hexagonal YSi2(11-20) on a trigonal Ge2Sb2Te5(0001) substrate by ML-r²SCAN+rVV10 with HSE06 band edges (remark: this method failed a lab check) → n-type barrier height -0.15 eV